Rough figures, taken from calculations and perturbed at random

| Formula | Symmetry | Case | Functional | Remark | Result |
|---|---|---|---|---|---|
| monoclinic ZrO2 | P21/c | Ge on Zr's site next to N on O's site | approximate HSE | - | (-/3-) CTL above the VBM 4.16 eV |
| m-hafnium(IV) oxide | - | tin–barium defect pair (Sn_Hf–Ba_Hf) | approximate HSE | the host may rearrange around Ba_Hf–Sn_Hf(+1); a lower state of Ba_Hf–Sn_Hf(+1) may be missing; the host may rearrange around Ba_Hf–Sn_Hf(0) | (+/0) CTL above the VBM 0.69 eV |
| diamond-cubic Ge | Fd-3m | C on Ge's site next to a vacancy of Ge | approximate HSE | at or just beyond a band edge in HSE06 | (3-/4-) CTL above the VBM 0.65 eV |
| AlAs (aluminium arsenide) | - | silicon–silicon defect pair (Si_Al–Si_Al) | approximate HSE | - | (2+/0) CTL above the VBM 2.22 eV |
| ZnSe (zinc monoselenide) | - | chlorine–chlorine defect pair (Cl_Se–Cl_Se) | approximate HSE | the host may rearrange around Cl_Se–Cl_Se(0) | (2+/0) CTL above the VBM 2.18 eV |
| alpha-quartz silicon(IV) oxide | #154 | potassium–carbon defect pair (K_i–C_Si) | approximate HSE | - | (+/0) CTL above the VBM 5.32 eV |
| rutile tin(IV) oxide | - | antimony–indium defect pair (Sb_Sn–In_Sn) | approximate HSE | - | (+/0) CTL above the VBM 0.28 eV |
| wurtzite GaN | P63mc | vacancy of Ga next to interstitial H | approximate HSE | - | (+/0) CTL above the VBM 0.47 eV |
| 4H-carborundum | - | substitutional magnesium on the silicon site (Mg_Si) | approximate HSE | - | (0/-) CTL above the VBM 0.99 eV |
| GaAs (gallium monoarsenide) | - | vacancy–arsenic defect pair (V_Ga–As_Ga) | approximate HSE | As_Ga–v_Ga can rearrange into a lower defect | (0/-) CTL above the VBM -0.21 eV |
| α-quartz germanium(IV) oxide | - | vacancy–hafnium defect pair (V_Ge–Hf_Ge) | approximate HSE | - | (0/-) CTL above the VBM 3.01 eV |
| 2H-moly disulfide | - | vacancy–fluorine defect pair (V_Mo–F_S) | approximate HSE | - | (-/2-) CTL above the VBM 1.35 eV |
| C-type yttrium sesquioxide | - | calcium–calcium defect pair (Ca_Y–Ca_Y) | approximate HSE | the host may rearrange around Ca_Y–Ca_Y(+1) | (+/0) CTL above the VBM 0.68 eV |
| AlN (aluminium nitride) | - | vacancy–zinc defect pair (V_N–Zn_Al) | approximate HSE | - | (-/2-) CTL above the VBM 5.39 eV |
| hexagonal La2O3 | P-3m1 | Si on La's site next to interstitial O | approximate HSE | - | (3+/2+) CTL above the VBM 1.03 eV |
| bixbyite diindium trioxide | #206 | vacancy–fluorine defect pair (V_O–F_O) | approximate HSE | - | (2+/+) CTL above the VBM 2.22 eV |